Q: What does ML-r2SCAN meta-GGA give for Zn$_2$SnPdPtS$_6$ (010) [Pnma]?
A: The specific surface energy is 0.5 J m⁻².

Task: estimate the ML-r²SCAN+rVV10 with HSE06 band edges result for Mg$_\text{Cu}$ in NaCuTiS$_3$ [Pnma] (in the growth that favours it most) (remark: further charges may be stable).
Answer: formation energy (E$_F$ = E$_g$/2) 1.0 eV

Task: estimate the ML-r²SCAN+rVV10 with HSE06 band edges result for monolayer WSe2 on Rh(110) (remark: this method failed a lab check).
Answer: n-type Schottky barrier height 0.9 eV

Q: What does ML-r2SCAN meta-GGA give for ZrTaAl [Cmcm]?
A: The plasma energy ħω_p is 3.6 eV.